Within ML-r2SCAN meta-GGA, orthorhombic lutetium monogermanide (LuGe) (Cmcm) is found to have a phonon-limited resistivity at 300 K of 23 μΩ cm.

Within ML-PBEsol + spin-orbit coupling, Ba8Ru3O13 (P-31m) is found to have a phonon-limited resistivity at 300 K of 153 μΩ cm.

hexagonal Zn$_{2}$Ca (P6$_{3}$/mmc) was studied in ML-r2SCAN meta-GGA, where its phonon-limited resistivity at 300 K equals 24 μΩ cm.

Within ML-r2SCAN meta-GGA, rhombohedral B$_{13}$Mg$_{2}$ (R$\bar{3}$m) is found to have a phonon-limited resistivity at 300 K of 29 μΩ cm.

orthorhombic SnTeSe (Pnma) was studied in ML-r2SCAN meta-GGA, where its phonon-limited resistivity at 300 K equals 105 μΩ cm.

monoclinic CuPtIn$_{2}$ (P2$_{1}$/m) was studied in ML-r2SCAN meta-GGA, where its phonon-limited resistivity at 300 K equals 9 μΩ cm.

Within ML-r2SCAN meta-GGA, tetragonal Y$_{5}$Cu$_{3}$Si$_{10}$Ni$_{3}$Pd$_{2}$Rh$_{2}$ (I$\bar{4}$m2) is found to have a phonon-limited resistivity at 300 K of 24 μΩ cm.

Within ML-r2SCAN meta-GGA, orthorhombic Sn$_{2}$Cr$_{3}$V$_{3}$ (Fmm2) is found to have a phonon-limited resistivity at 300 K of 97 μΩ cm.

monoclinic NiLa$_{2}$SiN (P2$_{1}$/m) was studied in ML-r2SCAN meta-GGA, where its phonon-limited resistivity at 300 K equals 102 μΩ cm.

cubic InNi$_{4}$Tb (Pm$\bar{3}$m) was studied in ML-r2SCAN meta-GGA, where its phonon-limited resistivity at 300 K equals 23 μΩ cm.

Within ML-r2SCAN meta-GGA, monoclinic Zr$_{2}$Hf$_{2}$CSe$_{2}$N (C2) is found to have a phonon-limited resistivity at 300 K of 44 μΩ cm.

orthorhombic Sc$_{3}$Ge$_{3}$Hg (Cmcm) was studied in ML-r2SCAN meta-GGA, where its phonon-limited resistivity at 300 K equals 63 μΩ cm.